Neural-network predictions for known or invented materials (not calculations):

When KGa4PO9 (space group P-4m2) is calculated with ML-r²SCAN+rVV10, the bulk modulus is 118 GPa.